Fm3̄m CdO(100)/I4̄2d CuInSe₂(110) heterojunction
functional: ML-r2SCAN+rVV10 with HSE06 band edges
valence band step from CuInSe₂ to CdO: -1.14 eV

P42/nmc Zn3P2(101) on R-3m SrZrN2(10-14)
functional: ML-r2SCAN+rVV10 with HSE06 band edges
valence band step from SrZrN₂ to Zn₃P₂: 0.86 eV

P4/nmm CaHBr(001) on R-3m YOF(0001)
functional: ML-r2SCAN+rVV10 with HSE06 band edges
valence band step from YOF to CaHBr: 0.22 eV

Fm3̄m LiF(100)/P3̄m1 CaMg₂Bi₂(101̄1) heterojunction
functional: ML-r2SCAN+rVV10 with HSE06 band edges
valence band step from CaMg₂Bi₂ to LiF: -7.25 eV

F4̄3m ZnS(110)/P6₃/mmc InSe(0001) heterojunction
functional: ML-r2SCAN+rVV10 with HSE06 band edges
valence band step from InSe to ZnS: -1.00 eV

Ia-3 Y2O3(110) on Fm-3m CeO2(110)
functional: ML-r2SCAN+rVV10 with HSE06 band edges
valence band step from CeO₂ to Y₂O₃: -0.16 eV

Pnma SrHfO₃(001)/I4₁/amd ZrSiO₄(110) heterojunction
functional: ML-r2SCAN+rVV10 with HSE06 band edges
valence band step from ZrSiO₄ to SrHfO₃: 0.40 eV

Pnma Sb₂Se₃(100)/I4̄2d CuInSe₂(110) heterojunction, lattice match 2
functional: ML-r2SCAN+rVV10 with HSE06 band edges
valence band step from CuInSe₂ to Sb₂Se₃: -0.62 eV